{"formula": "NaCl", "sg": "Pm-3m", "case": "neutral Cl vacancy, Cl-rich", "xc": "ML-r2SCAN+rVV10", "formation energy [eV]": 4.82}